Estimates, from a fitted model

Columns: ML-estimated Debye temperature θ_D [kelvins]; ML-estimated mean atomic volume [Å³]; ML-estimated bulk modulus B [GPa]; ML-estimated melting point T_m [K]; ML-estimated formation enthalpy [eV/atom]
YAuAs2: 230 20.1 90 1324 -0.8
Na3Sb2F9: 270 15.08 27 699 -2.7
RbAgS (space group Cmcm): 160 28.6 20 930 -0.8
Gd16Cu3Sb10: 220 26.5 64 1782 -1.1
NbSi2Ni2: 450 12.77 190 1820 -0.62
LuTlAg4: 190 19.39 90 1114 -0.21
FeI3: 120 35.6 13 619 -0.30
CaZnPF: 430 16.83 73 1553 -2.1
ScPH5ClO5: 370 11.76 30 699 -1.8
InRuTm: 240 20.2 110 1523 -0.49
Ti3Al0.61Ga0.39: 470 16.70 110 1746 -0.30
NdPt13 (space group Fm-3c): 230 16.49 240 2003 -0.19
Fe0.6Co0.4: 480 11.72 180 1726 -0.11
Hf5Ga2.56Sn0.44: 270 19.72 120 1984 -0.50
ErGa8Se4: 240 21.6 57 915 -0.58
Sr2Cu0.99Ca0.01O3: 440 14.51 110 2011 -2.4
SrAl9S2: 400 19.93 66 1265 -0.48
HoMo2Si2C: 410 15.18 170 2107 -0.54
Ti0.9384Cr0.0816S2: 330 18.89 47 1441 -1.4
Sn0.4Sb0.6Au: 140 22.5 77 712 -0.11
CeGa2Rh3: 370 16.77 160 1911 -0.8
SrBa2Sb2 (space group P-3m1): 160 42.6 26 1493 -1.2
FeOs2: 450 13.27 330 2463 0.05